Approximate values from a learned model for materials that may not exist.

## ScGa/In2AsP (001) contact
ML-r2SCAN with HSE06 band edges results
remark: this method failed a lab check
Schottky barrier Φn: -0.23 eV

## ZrIr2/InAlAs2 (110) contact
ML-r2SCAN with HSE06 band edges results
remark: this method failed a lab check
Schottky barrier Φn: 0.39 eV

## MgY/AlGaN2 (10-10) contact
ML-r2SCAN with HSE06 band edges results
remark: this method failed a lab check
Schottky barrier Φn: 1.73 eV

## W/H-terminated diamond (100) contact
ML-r2SCAN with HSE06 band edges results
remark: this method failed a lab check
Schottky barrier Φn: 4.70 eV